Approximate values: calculated results with some random noise added.

Modelling migration of the N(Si)–V(Si) pair in 3C-carborundum (F-43m, #216, +1 charge state, unpaired electrons: 2) (remark: In r2SCAN a form with the empty site further from the guest, or the host further rearranged, lies up to 0.4 eV below the lowest compact form; In r2SCAN the search met a form with two or more host atoms on other elements' sites, 6.0 eV under the path's top; The r2SCAN search in 128 sites also met a path whose top is at only about 4.5 eV) with approximate HSE06, one finds that the three-dimensional migration energy is about 6.16 eV.
Note on C diffusing interstitially in fcc metallic silver (Fm-3m, #225): three-dimensional migration energy with approximate r2SCAN is 0.89 eV.
The approximate r2SCAN functional places the (0 0 1) in-plane migration barrier for Br diffusing interstitially in anatase titanium(IV) oxide (I41/amd, #141, -1 charge state) at 0.6 eV.
For reference, the approximate r2SCAN three-dimensional migration energy for Zr diffusing interstitially in zinc-blende cadmium(II) telluride (F-43m, #216, +4 charge state) is 1.42 eV.
Within approximate r2SCAN, the three-dimensional migration energy for Sn diffusing interstitially in fluorite-type calcium difluoride (Fm-3m, #225, +2 charge state) (remark: r2SCAN's barrier changed by -0.37 eV from the smaller supercell to the larger, so it may not be converged in the cell's size) comes to about 2.7 eV.
[approximate HSE06] The (0 0 1) in-plane migration barrier for Ge migration by the interstitial mechanism in ZnO (P63mc, wurtzite, charge +2) (remark: In r2SCAN a form with the displaced host atom further from the guest, or the host further rearranged, lies up to 0.3 eV below the lowest compact form) is 0.23 eV.
We report the approximate r2SCAN [0 1 0] migration barrier for Fe diffusing interstitially in θ-aluminum(III) oxide (C2/m, #12, +3 charge state, unpaired electrons: 5) as 0.06 eV.
Note that the approximate HSE06 three-dimensional migration energy for Ta diffusing interstitially in diamond-cubic germanium (Fd-3m, #227, +1 charge state, unpaired electrons: 2) is 1.67 eV.
Property: three-dimensional migration energy; system: H diffusing interstitially in fcc copper (Fm-3m, #225); approximate r2SCAN value: 0.25 eV.
Approximate HSE06 predicts the (0 0 1) in-plane migration barrier for W diffusing interstitially in 4H-carborundum (P63mc, #186, neutral) to be 3.37 eV.
The predicted [0 0 1] migration barrier for Zn migration by the interstitial mechanism in SnO2 (P42/mnm, rutile, charge +2) (remark: The lowest form's or the saddle's largest moves, in the smaller cell and then in HSE06, add up to over 0.8 Å, so HSE06's value is less sure), using approximate r2SCAN, is about 0.35 eV.
Property: three-dimensional migration energy; system: F migration by the interstitial mechanism in SiGe (F-43m, ordered zinc-blende, charge -1); approximate r2SCAN value: 1.1 eV.
